Machine-learning estimates, not calculations

## zinc-blende ZnTe, Nb-Y pair (NbZn–YZn)
ML-estimated HSE06 results
remark: shallow levels aren't counted
(2+/+) CTL above the VBM: 1 eV

## 4H-silicon carbide, Ge-O pair (GeC–OC)
estimated HSE06 results
remark: shallow levels aren't counted
(2+/0) CTL above the VBM: 1.91 eV